Estimates, from a fitted model

For each compound: ML-estimated Debye temperature θ_D [K]; ML-estimated linear thermal expansion coefficient [10⁻⁶ K⁻¹]; ML-estimated shear modulus [gigapascals]; ML-estimated average volume per atom [Å³]; ML-estimated formation enthalpy [eV/atom]
SrGeSe3 = 209, 14.5, 16.6, 27.6, -1.14
AgTe3Se3 = 155, 20.1, 12.7, 28.1, -0.05
LiSn0.9Mg0.1Au = 199, 21.7, 20.7, 18.64, -0.44
Te0.52Sn0.6Pb0.48Se0.4 = 170, 19.4, 19.9, 30.3, -0.35
ZrPt2 = 248, 9.0, 65, 17.01, -1.02
NiLi2Ga = 365, 21.0, 31.1, 12.87, -0.32
Au2SrP2 = 218, 16.2, 31.7, 20.1, -0.61
Mo2.57Re2.43Si3 = 370, 7.2, 125, 13.99, -0.36
Ge3PdPt = 263, 12.6, 40.1, 16.92, -0.39
Ni3N2 = 458, 12.2, 82, 9.22, 0.03
Cs0.225Li0.075TaS2 [P6_3/mmc, #194] = 211, 15.1, 27.3, 21.9, -1.31
Al0.9Zn0.1 = 421, 20.7, 33.7, 16.74, -0.05
La6TeAu6O21 = 315, 8.7, 46.7, 14.96, -2.02
Pt2SnLi = 223, 13.9, 41.1, 15.36, -0.67
OsTaO = 370, 6.2, 140, 12.60, -1.12
Rh2Pr2C3 = 302, 9.1, 44.8, 15.74, -0.47
CrCu2IO6 = 338, 12.1, 35.1, 12.81, -1.12
Bi2Rh3.5S1.6Se0.4 = 200, 12.3, 37.4, 18.69, -0.37
Ce0.92Eu0.08Mo2Si2C = 408, 8.4, 95, 15.84, -0.54
CdYCsO3 = 290, 12.4, 35.1, 17.51, -2.44
CuYF6 = 305, 18.4, 19.9, 14.21, -3.00
SbBrO = 173, 23.5, 15.1, 22.5, -1.13
Ag3Sm2KTe5 = 170, 17.3, 17.5, 30.3, -0.99
Fe3.267Mn0.033Sn = 322, 14.1, 52, 13.88, -0.01